(001)-oriented KTa(PO₄)₂ surface (space group C2/m), from the bulk band edges by ML-HSE06 -> ionization energy 6.78 eV
(101)-oriented Mg₃TiS₅ surface (space group I4/mcm), from the bulk band edges by ML-HSE06 -> ionization energy 6.47 eV
(110)-oriented Y₂FeSbO₇ surface (space group Imma), from the bulk band edges by ML-HSE06 -> ionization energy 6.71 eV
CuSbO3F (space group P-1), (100) surface, from the bulk band edges by ML-r2SCAN -> ionization energy 7.75 eV
(100)-oriented BaRaZnAs₂ surface (space group Cmc2₁), from the bulk band edges by ML-HSE06 -> ionization energy 3.36 eV
(010)-oriented C₆H₆O₆U surface (space group Pnnm), from the bulk band edges by ML-r2SCAN -> ionization energy 7.05 eV
(101)-oriented BaV₄O₉ surface (space group P2/c), from the bulk band edges by ML-r²SCAN+U -> ionization energy 5.76 eV
(10-10)-oriented CaHfZrTiP₄O₁₆ surface (space group P31c), from the bulk band edges by ML-r2SCAN -> ionization energy 6.02 eV
Sc(NO3)(OH)2 (space group P21), (100) surface, from the bulk band edges by ML-HSE06 -> ionization energy 8.90 eV
(210)-oriented ordered In₀.₂₅Al₀.₇₅As surface (space group P-43m), from the bulk band edges by ML-HSE06 -> ionization energy 5.56 eV
(101)-oriented Ag₂CdSnTe₃S surface (space group P1), from the bulk band edges by ML-r2SCAN -> ionization energy 5.40 eV
(001)-oriented C₄H₂KN₅O₆ surface (space group P2₁/c), from the bulk band edges by ML-HSE06 -> ionization energy 7.52 eV
SrAs3O8 (space group C2/m), (101) surface, from the bulk band edges by ML-HSE06 -> ionization energy 8.01 eV
(210)-oriented Na₂ZnSnO₄ surface (space group Pc), from the bulk band edges by ML-r2SCAN -> ionization energy 5.96 eV
(130)-oriented CaPtO₃ surface (space group Cmcm), from the bulk band edges by ML-HSE06 -> ionization energy 5.14 eV
(11-20)-oriented La₂PdMnO₆ surface (space group R-3), from the bulk band edges by ML-HSE06 -> ionization energy 5.76 eV
(001)-oriented Sn(BF₄)F surface (space group C2/c), from the bulk band edges by ML-HSE06 -> ionization energy 8.29 eV
(110)-oriented Ag₂MnSiS₄ surface (space group Pmn2₁), from the bulk band edges by ML-r2SCAN -> ionization energy 5.59 eV
(110)-oriented Li₄Cs₃Ge₃O₁₂Br surface (space group P-43n), from the bulk band edges by ML-HSE06 -> ionization energy 6.70 eV
(001)-oriented C₉H₈Cl₃NO₂ surface (space group P-1), from the bulk band edges by ML-HSE06 -> ionization energy 6.24 eV
(101)-oriented chalcopyrite BeGeAs₂ surface, from the bulk band edges by ML-HSE06 -> ionization energy 4.85 eV
BaAgScSe3 (space group Cmcm), (170) surface, from the bulk band edges by ML-r2SCAN -> ionization energy 4.46 eV
zirconium(IV) oxide (ZrO₂) (space group Pnma), (101) slab, from the bulk band edges by ML-r2SCAN -> ionization energy 7.40 eV
(110)-oriented Ba₃In₂O₆ surface (space group I4/mmm), from the bulk band edges by ML-r2SCAN -> ionization energy 4.15 eV
lutetium stannate (Lu₂Sn₂O₇) (space group C2/m), (11-2) slab, from the bulk band edges by ML-HSE06 -> ionization energy 7.93 eV
(111)-oriented ScWF₅ surface (space group C2/c), from the bulk band edges by ML-HSE06 -> ionization energy 5.15 eV
icosahedral boron arsenide (B₆As), (01-12) slab, from the bulk band edges by ML-HSE06 -> ionization energy 6.51 eV
(110)-oriented CuScOTe surface (space group P4/nmm), from the bulk band edges by ML-r2SCAN -> ionization energy 4.06 eV
C9H11Cl3N2O5 (space group P-1), (-111) surface, from the bulk band edges by ML-r²SCAN+rVV10 -> ionization energy 6.07 eV
(100)-oriented Ca₂TiSnO₆ surface (space group P2₁/c), from the bulk band edges by ML-HSE06 -> ionization energy 7.83 eV
(100)-oriented Cs₃AuI₂ surface (space group P4/mmm), from the bulk band edges by ML-r²SCAN+rVV10 -> ionization energy 4.55 eV
(112)-oriented SiAgGeP₃ surface (space group C2/c), from the bulk band edges by ML-HSE06 -> ionization energy 5.00 eV